Machine-learning estimates, not calculations

the LaS (100) (Fm-3m)/YF<sub>3</sub> (010) (Pnma) interface was studied in ML-predicted r²SCAN+rVV10 (remark: this method failed a lab check: work of separation), where its W<sub>sep</sub> equals 0.76 J/m². P6/mmm MgB2(0001) on Fm-3m Co2MnSi(111) was studied in ML-predicted r²SCAN+rVV10, where its W<sub>sep</sub> equals 4.87 J/m². Within ML-predicted r²SCAN+rVV10, the Ta (110) (Im-3m)/LaCd (100) (Pm-3m) interface is found to have a W<sub>sep</sub> of 2.51 J/m². Within ML-predicted r²SCAN+rVV10, Ibam Ba2ZnAs2(010) on I41/amd TbVO4(100) is found to have a W<sub>sep</sub> of 0.97 J/m². the TiGa<sub>3</sub> (112) (I4/mmm)/YScO<sub>3</sub> (110) (Pnma) interface was studied in ML-predicted r²SCAN+rVV10 (remark: this method failed a lab check: work of separation), where its W<sub>sep</sub> equals 1.57 J/m². Within ML-predicted r²SCAN+rVV10, the Fe<sub>3</sub>Al<sub>2</sub>Si<sub>4</sub> (010) (Cmcm)/TiSi (110) (Pnma) interface is found to have a W<sub>sep</sub> of 2.93 J/m². Within ML-predicted r²SCAN+rVV10, Im-3m Cs(111) on P63/mmc V2GaC(0001) is found to have a W<sub>sep</sub> of 0.83 J/m². the HoS (100) (Fm-3m)/ZrH<sub>2</sub> (101) (I4/mmm) interface was studied in ML-predicted r²SCAN+rVV10, where its W<sub>sep</sub> equals 1.31 J/m².